Machine-learning estimates for possibly hypothetical materials (not simulated directly):

At the ML-r2SCAN level, Mo$_5$Nb$_6$Rh (No. 71) shows an estimated band gap of 0.00 eV.